Estimates for ideal, clean interfaces

ML-r2SCAN+rVV10 predicts that TaB(010) deposited on KCuO<sub>2</sub>(110) (remark: this method failed a lab check: work of separation) has a work of separation per unit area of 4.7 J/m^2.
ML-r2SCAN+rVV10 predicts that I4/mmm WSi2(101) on Cmcm ZrSi2(001) has a work of separation per unit area of 2.8 J/m^2.
ML-r2SCAN+rVV10 predicts that AlTi<sub>4</sub>N<sub>3</sub>(0001) deposited on Ga<sub>2</sub>AsP(112) [zincblende (110)] (remark: this method failed a lab check: work of separation) has a work of separation per unit area of 3.2 J/m^2.
ML-r2SCAN+rVV10 gives I-42m Cu2WS4(001) on Fm-3m CaO(100) a work of separation per unit area of 0.3 J/m^2.
ML-r2SCAN+rVV10 gives Mg<sub>3</sub>Sb<sub>2</sub>(10-11) deposited on Li<sub>3</sub>As(10-11) a work of separation per unit area of 1.1 J/m^2.
ML-r2SCAN+rVV10 gives Ibam V6Si5(110) on Fm-3m PbTe(100) (remark: this method failed a lab check: work of separation) a work of separation per unit area of 1.3 J/m^2.
ML-r2SCAN+rVV10 predicts that Nb<sub>2</sub>Se(001) deposited on RbAlF<sub>4</sub>(001) (remark: this method failed a lab check: work of separation) has a work of separation per unit area of 0.2 J/m^2.
ML-r2SCAN+rVV10 predicts that P4/nmm BaHCl(001) on P42/mmc PtS(001) has a work of separation per unit area of 0.3 J/m^2.
ML-r2SCAN+rVV10 predicts that Ta<sub>5</sub>N<sub>6</sub>(0001) deposited on MgV<sub>2</sub>O<sub>6</sub>(10-1) (remark: this method failed a lab check: work of separation) has a work of separation per unit area of 2.8 J/m^2.
ML-r2SCAN+rVV10 predicts that PtSn(10-10) deposited on ThO<sub>2</sub>(110) (remark: this method failed a lab check: work of separation) has a work of separation per unit area of 1.6 J/m^2.
ML-r2SCAN+rVV10 predicts that AlN(0001)A deposited on Ba<sub>2</sub>BiSbO<sub>6</sub>(0001) has a work of separation per unit area of 2.5 J/m^2.
ML-r2SCAN+rVV10 gives P63/mmc Zr(10-10) on Cmcm ZrSi2(021) a work of separation per unit area of 3.6 J/m^2.